Estimates, from a fitted model

Columns: ML-estimated elastic constant C12 [GPa]; ML-estimated enthalpy of formation [eV per atom]; ML-estimated melting point [K]
Pr2Ti2O7: 123, -3.6, 2000
Mo5B3: 172, -0.39, 2700
AlPb (Fd-3m): 36.7, 0.09, 570
Lu4Bi2Ge4SeO19: 76, -2.4, 1500
LiSmF4: 52, -4.1, 1100
Nb0.3Mo0.7: 158, -0.07, 2500
Ca2Dy2SiH6S10: 29.8, -1.3, 1100
HoLi2Y2C: 30.7, -0.29, 1200
YEr4Ti4FeO17: 128, -3.5, 1900
CdHF3: 48.7, -2.2, 820
Al3.21Pt0.79 (Pm-3m): 71, -0.53, 1300
KLiSeO4: 22.8, -1.7, 900
BaLu2Ti3O10: 121, -3.5, 2000
Mg0.99Mn0.01O2H2: 42.6, -1.9, 1000
RbCl0.75Br0.25: 6.5, -2.2, 950
La3NdO6: 107, -3.7, 2400